Estimated by a model fitted to DFT

When VFeSb(110) on top of BaPdS2(110) is calculated with surrogate r²SCAN+rVV10, the work of separation is 1.25 J/m².
When Ni3Se2(01-12) on top of PdCoO2(01-12) is calculated with surrogate r²SCAN+rVV10, the work of separation is 1.1 J/m².
We ran surrogate r²SCAN+rVV10 on Ni3Si(100) on top of Ir3Si(001) and found that its work of separation is 5.63 J/m².
We ran surrogate r²SCAN+rVV10 on PrPt2(110) on top of Ti2O3(01-12) and found that its work of separation is 2.18 J/m².